Estimated by a model fitted to DFT

{"formula": "rhombohedral LaAlO3", "case": "O vacancy paired with one Ba atom in place of a host Al atom at nearest-neighbour distance", "xc": "ML-predicted HSE06", "remark": "shallow levels aren't counted", "transition level above valence band (+3/+2) [eV]": 0.81}
{"formula": "polar orthorhombic HfO2", "case": "Be interstitial and an interstitial Li atom side by side", "xc": "estimated HSE06", "pair binding energy for a Fermi level at mid-gap [eV]": -0.16}